Surrogate-model predictions for possibly hypothetical materials:

At the ML model of an optimally tuned hybrid with spin-orbit coupling level, Ra₂Ta₂O₇ (Cmcm) shows an estimated VBM–CBM gap of 4.94 eV.